- C<sub>13</sub>H<sub>10</sub>BrN<sub>3</sub>O<sub>3</sub> (P-1): ML-r2SCAN meta-GGA ε<sub>∞</sub> 3.2
- Na<sub>3</sub>Ce<sub>2</sub>AcS<sub>6</sub> (C2/m): ML-r2SCAN and r2SCAN+rVV10 ε<sub>∞</sub> 4.5
- K10GeBi2P4Pb2O23 (P-1): ML-r2SCAN meta-GGA ε<sub>∞</sub> 3.0
- Y2ZnPdO6 (P21/c): ML-r2SCAN meta-GGA ε<sub>∞</sub> (r2SCAN) 6.2
- BaGe(AsO<sub>4</sub>)<sub>2</sub> (C2): ML-r2SCAN+U and HSE06 ε<sub>∞</sub> 3.0
- SrCaC2O6 (Cmm2): ML-HSE06 hybrid DFT ε<sub>∞</sub> 2.5
- BaAgTeAt (P4/nmm): ML-HSE06 hybrid DFT ε<sub>∞</sub> 6.2
- Y<sub>2</sub>Zn<sub>2</sub>TaN<sub>5</sub> (R-3m): ML-HSE06 hybrid DFT ε<sub>∞</sub> 7.6